glassy Se83Al17 by ML-r2SCAN+D3 (remark: a learned potential made the glass) → energy of formation per atom -0.23 eV/atom
Al2CuNaSe4 (102) (space group I-42m), from the bulk band edges by ML-DFT (r2SCAN) → ionization energy 4.94 eV
Ag4Y (space group Imma) by ML-DFT (r2SCAN) → plasma frequency ωp 4.28 eV
CsTi3CrIn4Br15 (space group C2/m) by ML-r2SCAN+U+rVV10 (remark: without LO-TO splitting) → highest Γ-point phonon frequency 279 cm⁻¹
Cs3ScNb2O8 (space group P-3m1) by ML-DFT (r2SCAN) → bulk modulus B 46.2 GPa
HgZnCl4 (space group C2) by ML-r2SCAN+rVV10 (remark: without LO-TO splitting) → highest Γ-point phonon frequency 320 cm⁻¹
Cs2Al(SeO4)2·6H2O (100) (space group P21/c), from the bulk band edges by ML-hybrid DFT (HSE06) → ionization energy 7.43 eV
glassy SiO2-ZrO2-P2O5 (molar ratio 68.7:28.7:2.6) by ML-r2SCAN with HSE06's shift (remark: a learned potential made the glass; this method failed a lab check) → predicted optical band gap (Tauc) 5.92 eV
Co20V3B6 (space group Fm-3m) by ML-DFT (r2SCAN) (remark: without LO-TO splitting) → highest Γ-point phonon frequency 592 cm⁻¹
Ag3Fe4KTe4Se2 (space group P1) by ML-r2SCAN+rVV10 → εs 14.7
Rb3TaO5 (space group P21/c), point defect Si(Rb) by ML-hybrid DFT (HSE06) (remark: further charges may be stable) → ε(0/-1) − Ev 4.22 eV
Ti (space group P63/mmc), dilute Ni solute by ML-DFT (r2SCAN) → E_sol relative to the pure solute element 0.26 eV
CaBaGe (001) (space group P4/nmm) by ML-r2SCAN+D4 → ionization energy 1.93 eV
PtSi/InAlP2 (001) Schottky contact by ML-DFT (r2SCAN) → energy per unit interface area 0.70 J/m2
NiBaO3 (space group P63/mmc), point defect H(i) by ML-r2SCAN with HSE06 band edges (remark: further charges may be stable) → ε(0/-1) − Ev 2.85 eV
MoZr2 (space group Pnma), neutral Zr vacancy, Zr-rich by ML-DFT (r2SCAN) → energy of formation 3.05 eV